Note: every value here is a machine-learned estimate of the named method's result; none was calculated or measured. Some random noise has been added.

Checked the ML-predicted DFT-HSE06 attachment energy (one extra neutral interstitial joining a neutral cluster, positive if bound) for the complex formed when scandium at an interstitial site joins the dopant-decorated vacancy Zn2V in Si and got 3.29 eV.
Our ML-predicted DFT-r2SCAN estimate of the segregation energy per dopant atom for the a-Al₀.₆Ti₀.₄O₁.₇/Si(001) heterointerface hosting nitrogen at an interstitial site (remark: an idealized interface; a learned potential made the glass) is -0.8 eV.
In ML-predicted DFT-HSE06, the Eb (neutral pair from neutral constituents, isolated defects minus complex) associated with C on O's site next to Na on Sc's site in cubic Sc2O3 (Ia-3) is 2.22 eV.
ML-predicted DFT-r2SCAN relaxed adhesion energy (work per area to split the interface, minimized over which surface keeps the impurity) for NiAl(110) on Sc₂O₃(110) (bixbyite type) with 13.2 manganese atoms per square nanometre where the two meet (remark: not checked against measurements): 1.8 J m⁻².
Entry for Ta-ended Ta₂B(001) (CuAl2 type) covered first with 4.0 atoms of sulfur per square nanometre and then with Re(0001) (remark: this method has passed no lab check, and failed one on pairs that react): ML-predicted r2SCAN+rVV10 interfacial work of separation = about 3.27 J m⁻².
For In on Si's site next to interstitial C in 3C-SiC (F-43m), the E_bind for neutral pair from neutral constituents (positive if bound) at the ML-predicted DFT-HSE06 level of theory is 1.0 eV.
The ML-predicted r2SCAN+rVV10 prediction for the relaxed work of adhesion of Sb(0001)/Hf-ended HfB₂(0001) (aluminium diboride type) with sulfur at 6.9 atoms per nm² between film and substrate (remark: this method has passed no lab check, and failed one on pairs that react) is 0.3 J m⁻².
The ML-predicted DFT-r2SCAN interfacial work of separation (both surfaces relaxed, impurity retained by the one that binds it more strongly) for Mo(110) deposited over zirconium at an areal density of 11.0 nm^-2 on HfO₂(001) (tetragonal zirconia structure) (remark: not checked against measurements) is 1.60 J m⁻².
At the ML-predicted DFT-HSE06 level, the pair binding energy for neutral pair from neutral constituents (positive if bound) for a chromium interstitial defect neighboring a palladium interstitial defect in rutile GeO$_2$ (P4$_2$/mnm) is 1.5 eV.
Within ML-predicted DFT-r2SCAN, the interfacial segregation energy for the Ag/SiGe(001) interface with the Sc_i defect (remark: an idealized interface) comes to -2.40 eV.
Note that the ML-predicted DFT-HSE06 binding energy E<sub>b</sub> for neutral pair from neutral constituents (positive = bound) for H on As's site next to Mg on In's site in CuAu-I ordered InGaAs2 (P-4m2, an ordered alloy) is 1.09 eV.
Note that the ML-predicted DFT-r2SCAN interfacial segregation energy (energy at the preferred interface site, taking the semiconductor interior as zero) for interstitial hafnium at the interface of PtGe₂ (CaCl2 type) on Ge(001) (remark: an idealized interface) is -3.6 eV.
